Machine-learning estimates, not calculations

With ML-HSE06, we obtain for a nearest-neighbor pair of Zr at a Hf site and Ni replacing a Hf atom in m-HfO2 a reaction energy gain for Ni_Hf(-2) + Zr_Hf(0) → Ni_Hf–Zr_Hf(-2) of 0.05 eV.

Calculations on the 1NN complex of Cl occupying one Si site with a single Be interstitial in 4H-SiC with ML-predicted HSE06 (remark: shallow levels aren't counted) yield a transition level above valence band (0/-1) of 2.7 eV.

With estimated HSE06, we obtain for interstitially diffusing N carrying total charge +1 in ZrO2 in P21/c (monoclinic) a diffusion barrier of 2.47 eV.